monoclinic CaSbO2F (P21) by ML-r2SCAN => clamped-ion permittivity ε_∞ computed with the r2SCAN functional 3.34
Fm-3m K2S(111) on Fm-3m Ar(111), fit 2 by ML-r2SCAN+rVV10 with HSE06 band edges => ΔE_v (K2S relative to Ar) 6.69 eV
Pmn21 Ag3AsS4 (010) on Pm-3m YAg (111) by ML-r2SCAN+rVV10 (remark: this method failed a lab check) => interface separation energy 3.54 J/m²
trigonal Ta2YK3O8 (P-3m1) by ML-r2SCAN+rVV10 => ΔE_f -2.96 eV/atom
orthorhombic Cu33CrCs6O32 (Ibca), O self-interstitial (O_i), defect formation energy minimized over growth conditions by ML-r2SCAN with HSE06 band edges (remark: further charges may be stable) => defect formation enthalpy with the Fermi energy at midgap 1.16 eV
PbO (Pca21), Sm on Pb's site, in the growth that favours it most by ML-r2SCAN+rVV10 with HSE06 band edges (remark: further charges may be stable) => defect formation enthalpy with the Fermi energy at midgap 0.90 eV
orthorhombic CoFe3Pa2 (Pmna) by ML-r2SCAN => ΔE_f -0.04 eV/atom
monoclinic SiS2O8 (C2/c), neutral Si-site vacancy (V_Si), Si-rich by ML-r2SCAN+rVV10 => formation enthalpy 13.43 eV